# Approximate values from a learned model for materials that may not exist (not calculations)

RhSr2CaC (space group Imm2, #44) by ML-r²SCAN -> interband imaginary permittivity ε″ at 0.75 eV 15.3